These calculated values have been blurred a little, so none is exact

Si replacing a C atom paired with Si substituting for C in 4H-SiC was studied in approximate HSE06, where its binding energy associated with Si_C(+1) + Si_C(+1) → Si_C–Si_C(+2) equals 1.35 eV. Within approximate HSE06, the Si_Hf-Li_i complex in monoclinic HfO2 (P21/c) is found to have a position of the +1/-1 level above the VBM of 4.52 eV. The 1NN complex of C occupying one O site with W substituting for Hf in Hf0.5Zr0.5O2 in hafnia's polar orthorhombic form, with Hf and Zr in alternate (001) planes was studied in approximate HSE06 (remark: the host may rearrange around C_O–W_Hf(+8); C_O–W_Hf(+8) may not be converged; the host may rearrange around C_O(+6); C_O(+6) may not be converged), where its binding energy (positive if they attract) (C_O(+6) + W_Hf(+2) → C_O–W_Hf(+8)) equals -1.09 eV. Within approximate HSE06, Ga on Si's site next to Mg on Si's site in quartz (SiO2) (P3221) (remark: the host may rearrange around Mg_Si(0)) is found to have a binding energy of the 0 complex of 2.24 eV. Ta replacing a Zr atom beside a Cl_O substitution in monoclinic ZrO2 was studied in approximate HSE06, where its 0/-2 charge-state transition energy above the VBM equals 5.04 eV.